Estimated by a model fitted to DFT

crystal  functional  remark  ideal work of separation [J/m²]
hafnium(10-10) [P63/mmc] covered by LaMg3(111) [Fm-3m]  ML-estimated r2SCAN+rVV10  -  2.43
iron platinum (001) [P4/mmm] covered by Zr5Al3C(10-10) [P63/mcm]  ML-estimated r2SCAN+rVV10  -  4.62
Fd-3m YPt2(100) on P63/mmc TiSe(10-10)  ML-estimated r2SCAN+rVV10  -  1.93
P4/mmm NbIr(100) on Fm-3m NaCl(110)  ML-estimated r2SCAN+rVV10  this method failed a lab check: work of separation  0.92
Sr3Sn2O7(100) [Cmcm] covered by AlGaAs2(001) [P-4m2] [zincblende (100)]  ML-estimated r2SCAN+rVV10  -  1.08
barium stannate (110) [Pm-3m] covered by germanium(110) [Fd-3m]  ML-estimated r2SCAN+rVV10  -  1.64
Immm K2PtS2(011) on Immm Rb2PtS2(011)  ML-estimated r2SCAN+rVV10  -  0.77
Mg2NF(100) [I41/amd] covered by silver(100) [Fm-3m]  ML-estimated r2SCAN+rVV10  this method failed a lab check: work of separation  1.08
Rb2PtC2(10-10) [P-3m1] covered by silver subfluoride (10-10) [P-3m1]  ML-estimated r2SCAN+rVV10  this method failed a lab check: work of separation  0.58
lead sesquioxide (10-1) [P21/c] covered by Co2MnGa(100) [Fm-3m]  ML-estimated r2SCAN+rVV10  this method failed a lab check: work of separation  3.12
aluminum arsenide (110) [F-43m] covered by sodium(111) [Im-3m]  ML-estimated r2SCAN+rVV10  this method failed a lab check: work of separation  0.86
beryllium(0001) [P63/mmc] covered by tantalum hemicarbide (01-11) [P-3m1]  ML-estimated r2SCAN+rVV10  -  3.38
I4/mcm Hf2Si(101) on R-3m NaYS2(0001)  ML-estimated r2SCAN+rVV10  this method failed a lab check: work of separation  0.77
vanadium aluminum carbide (10-10) [P63/mmc] covered by trinickel diselenide (01-12) [R32]  ML-estimated r2SCAN+rVV10  -  1.49
cobalt(10-11) [P63/mmc] covered by TiW(110) [Fd-3m] [bcc (110)]  ML-estimated r2SCAN+rVV10  -  5.35
copper(I) chloride (110) [F-43m] covered by nickel germanide (101) [Pnma]  ML-estimated r2SCAN+rVV10  this method failed a lab check: work of separation  1.35
lithium peroxide (11-20) [P63/mmc] covered by SrHg(110) [Pm-3m]  ML-estimated r2SCAN+rVV10  this method failed a lab check: work of separation  1.71
Ba3Nb2O8(01-12) [R-3m] covered by titanium disilicide (111) [Fddd]  ML-estimated r2SCAN+rVV10  this method failed a lab check: work of separation  0.76
dinickel silicide (001) [Pnma] covered by iron(110) [Im-3m]  ML-estimated r2SCAN+rVV10  -  4.21
Pm-3m YZn(110) on F-43m LiAlGe(110)  ML-estimated r2SCAN+rVV10  this method failed a lab check: work of separation  1.94
rubidium telluride (110) [Fm-3m] covered by praseodymium oxyiodide (001) [P4/nmm]  ML-estimated r2SCAN+rVV10  -  0.16
alumina(11-23) [R-3c] covered by hafnium digermanide (010) [Cmcm]  ML-estimated r2SCAN+rVV10  this method failed a lab check: work of separation  1.64
V3Sb(110) [Pm-3n] covered by arsenic(0001) [R-3m]  ML-estimated r2SCAN+rVV10  -  3.92
strontium hydride chloride (001) [P4/nmm] covered by cadmium telluride (100) [F-43m]  ML-estimated r2SCAN+rVV10  -  0.21
Pd3Sn(111) [Pm-3m] covered by rhodium(111) [Fm-3m]  ML-estimated r2SCAN+rVV10  -  3.62
dititanium carbide (111) [Fd-3m] covered by dirhodium phosphide (111) [Fm-3m]  ML-estimated r2SCAN+rVV10  -  4.61
alumina(01-12) [R-3c] covered by Nb5Se4(100) [I4/m]  ML-estimated r2SCAN+rVV10  this method failed a lab check: work of separation  0.45
HfIr3(110) [Pm-3m] covered by zirconium digermanide (010) [Cmcm]  ML-estimated r2SCAN+rVV10  -  5.18
beryllium oxide (0001)B [P63mc] covered by manganese aluminum (001) [P4/mmm]  ML-estimated r2SCAN+rVV10  this method failed a lab check: work of separation  1.75
cadmium telluride (111)B [F-43m] covered by Nb5B6(010) [Cmmm]  ML-estimated r2SCAN+rVV10  this method failed a lab check: work of separation  2.39
Pm-3m Ti3InN(110) on Fm-3m SrF2(110)  ML-estimated r2SCAN+rVV10  this method failed a lab check: work of separation  1.69
yttrium hexaboride (111) [Pm-3m] covered by LiPd(0001) [P-6m2]  ML-estimated r2SCAN+rVV10  -  2.23